Machine-learning estimates, not calculations

Q: What does surrogate HSE06 hybrid DFT give for the Lu-K pair (Lu_Hf–K_i) in monoclinic HfO2 [P2_1/c]?
A: The binding energy for neutral pair from neutral constituents (> 0 is attractive) is 5.43 eV.